ML estimates for real and hypothetical materials (not calculations):

formula  space group  case  method  remark  formation energy with Fermi level at valence band top (charge 0) [eV]
Ag2ScF5  Pnma  Ag_i defect, under the most favorable growth conditions for the defect  ML-r2SCAN with HSE06 band edges  further charges may be stable  2.6
Li3LaSb2  P-3m1  Tb on Li's site, in the growth that favours it most  ML-r2SCAN with HSE06 band edges  further charges may be stable  0.8
Rb8Al8O15(O2)  P1  Ca_Rb defect, under the most favorable growth conditions for the defect  ML-r2SCAN with HSE06 band edges  further charges may be stable  1.8
Y2W3O12  Pbcn  Cl on O's site, in the growth that favours it most  ML-r2SCAN with HSE06 band edges  further charges may be stable  2.2